Machine-learning estimates, not calculations

We ran ML-HSE06 on a nearest-neighbor pair of a N_i interstitial and nitrogen at a carbon site in C (space group Fd-3m) and found that its binding energy of the +1 complex is 1.79 eV.

We ran estimated HSE06 on the nearest-neighbour configuration of the Cu_i defect and the C interstitial in fluorite CaF2 and found that its binding energy in the neutral charge state is 3.22 eV.

We ran surrogate HSE06 on B on the Mg site paired with La substituting for Mg in MgO (space group Fm-3m) and found that its association energy for B_Mg(-2) + La_Mg(+1) → B_Mg–La_Mg(-1) is 1.62 eV.

We ran ML-HSE06 on substitutional Cd on the B sublattice next to a Sr_B substitution in h-BN (space group P63/mmc) (remark: shallow levels aren't counted) and found that its ε(0/-1) − E_V is 2.38 eV.

We ran estimated HSE06 on the Hf_Si-Te_N complex in β-Si3N4 and found that its complex binding energy with E_F at the valence band's top is 0.93 eV.

We ran ML-HSE06 on the Ti-on-Zr substitution and B on the Zr sublattice on neighbouring sites in baddeleyite (ZrO2) (remark: shallow levels aren't counted) and found that its transition level above valence band (+2/+1) is 0.43 eV.

We ran ML-estimated HSE06 on Ca on the Sn site next to interstitial Cu in rutile SnO2 (remark: shallow levels aren't counted) and found that its +1/0 ionization level above the VBM is 1.09 eV.

We ran surrogate r2SCAN on interstitial Zn diffusion in AlAs (space group F-43m) (zinc-blende, charge +2) and found that its long-range migration barrier is 0.56 eV.

When Ti on the Si sublattice as a nearest neighbour of the C_O substitutional defect in hafnon, HfSiO4 is calculated with ML-estimated HSE06, the binding energy of the neutral pair is 0.67 eV.

We ran ML-estimated HSE06 on a complex of S at a site normally held by O and a single N atom replacing O at nearest-neighbour separation in rhombohedral LaAlO3 and found that its binding energy (positive if they attract) (between neutral defects) is 0.3 eV.

We ran ML-HSE06 on a complex of S at a site normally held by Ge and N at an interstitial site at nearest-neighbour separation in diamond-cubic Ge (space group Fd-3m) and found that its charge-conserving binding energy for S_Ge(+1) + N_i(0) → S_Ge–N_i(+1) is 1.51 eV.

When substitutional Li on the Si site with a single As atom replacing O as its nearest neighbour in Si2N2O (space group Cmc21) is calculated with surrogate HSE06 (remark: shallow levels aren't counted), the thermodynamic 0/-1 level above the valence band is 2.44 eV.

When an extra, interstitial H atom beside substitutional I on the O sublattice in tetragonal SrTiO3 (space group I4/mcm) is calculated with surrogate HSE06 (remark: shallow levels aren't counted), the +5/+4 transition level relative to the CBM (downward) is 3.01 eV.

We ran estimated HSE06 on the H_Si–V_Si complex [+1] in SiC (space group F-43m) (3C) and found that its energy barrier for diffusion (excluding formation) is 4.45 eV.

When a Cr atom at an interstitial site beside a Cl_i interstitial in diamond cubic Si (space group Fd-3m) is calculated with surrogate HSE06 (remark: shallow levels aren't counted), the position of the +2/+1 level above the VBM is 0.28 eV.

When Mn migration by the interstitial mechanism in HfO2 (space group Pca21) (polar orthorhombic, charge +2) is calculated with ML-predicted r2SCAN, the migration barrier is 2.76 eV.

When interstitial Mn atoms carrying total charge +3 in AlN (space group P63mc) (wurtzite) is calculated with ML-predicted HSE06, the rate-limiting migration barrier is 2.13 eV.

When selenium on the oxygen site neighboring vanadium at an interstitial site in low quartz (SiO₂) is calculated with ML-HSE, the association energy (neutral defects, positive means attraction) is 0.65 eV.

We ran estimated HSE06 on an As_Zn substitution next to K at a Zn site in zinc-blende ZnTe and found that its binding energy, neutral complex from neutral partners is 1.68 eV.

We ran ML-predicted r2SCAN on the As_Al-V_Al pair with charge -1 in Al2O3 (corundum) and found that its energy barrier for diffusion (excluding formation) is 2.52 eV.

When a complex of substitutional Ge on the Cd sublattice and a Zr atom occupying a Cd site in zinc-blende CdTe is calculated with surrogate HSE06, the pair binding energy at total charge 0 is 0.27 eV.

We ran ML-estimated HSE06 on N on O's site next to interstitial Na in HfZrO4 (space group Pc) (an ordered alloy) and found that its charge-neutral pair binding energy is 3.79 eV.

When mobile interstitial In in the +1 charge state in TiO2 (space group P42/mnm) (rutile) is calculated with estimated r2SCAN, the migration barrier is 1.22 eV.

When the +5 state of Nb(i) in zinc-blende InP is calculated with surrogate r2SCAN, the migration barrier is 2.64 eV.

When Hf migration by the interstitial mechanism in GaAs (space group F-43m) (zinc-blende, charge +2) is calculated with ML-estimated r2SCAN, the migration barrier is 1.78 eV.

We ran ML-predicted HSE06 on Si substituting for Ga in the first coordination shell of Ti substituting for Ga in wurtzite GaN (space group P63mc) (remark: shallow levels aren't counted) and found that its +2/+1 level, VBM-referenced is 2.35 eV.

We ran ML-estimated HSE06 on P at a site normally held by O paired with one Zr atom in place of a host Ga atom at nearest-neighbour distance in β-Ga2O3 (remark: shallow levels aren't counted) and found that its +6/+4 level relative to the VBM is 1.18 eV.

We ran ML-estimated r2SCAN on interstitially diffusing F in Rh (space group Fm-3m) (fcc) and found that its rate-limiting migration barrier is 0.64 eV.

We ran estimated HSE06 on the 1NN complex of Zr at a site normally held by Ge with an extra Mn atom between lattice sites in rutile GeO2 (remark: shallow levels aren't counted) and found that its E(+3/+2) − E_VBM is 1.18 eV.

We ran surrogate HSE06 on Na occupying one B site next to an interstitial O atom in cubic BAs (space group F-43m) and found that its binding energy (positive if they attract) (Na_B(-1) + O_i(0) → Na_B–O_i(-1)) is 0.77 eV.

We ran estimated HSE06 on the 1NN complex of one Al atom in place of a host Mo atom with a single Cl atom replacing S in bulk 2H-MoS2 (remark: shallow levels aren't counted) and found that its transition level above valence band (0/-1) is 0.03 eV.

We ran ML-predicted HSE06 on B on In's site next to Hf on In's site in bixbyite In2O3 and found that its binding energy, neutral complex from neutral partners is 0.18 eV.